Machine-learning estimates, not calculations

According to ML-predicted HSE06, one Y atom in place of a host In atom immediately neighbouring P substituting for In in zinc-blende InP (F-43m) (remark: shallow levels aren't counted) has a transition level above valence band (+1/0) of 1.01 eV. At the surrogate HSE06 level, Ca on Ge's site next to Sn on Ge's site in α-quartz GeO2 (P3121) shows a neutral-state association energy of 0.52 eV.